{"formula": "Ba4GeP4", "sg": "P-43n", "case": "(110) surface plane", "xc": "ML-r2SCAN+rVV10", "surface energy σ [J/m^2]": 0.77}
{"formula": "bismuth indium sulfide BiInS3", "sg": "R3m", "case": "Va_Bi defect", "xc": "ML-r2SCAN+rVV10 with HSE06 band edges", "remark": "further charges may be stable", "E(0/-) - E_VBM [eV]": 0.56}
{"formula": "niobium arsenide Nb5As6", "sg": "P-6m2", "xc": "ML-DFT (r2SCAN)", "estimated band gap Eg [eV]": 0.00}
{"formula": "lanthanum scandium nitride La2ScN3", "sg": "C2/c", "xc": "ML-r2SCANh", "ε(0)": 41.1}